1. Ce2Sc4Cu3Si2Ir2 in P-3m1, #164: ML-r²SCAN plasma energy 1.96 eV
2. SiAs4Te7 in P-3m1, (10-13) surface: ML-RPBE ΔE_H (RPBE) 0.13 eV